Learned estimates of DFT results for known or invented materials

crystal & space group & method & ε2^inter(0.75 eV) \\
\hline
Cu7SnSi2 & I4/mmm & ML-r2SCAN meta-GGA & 42.5 \\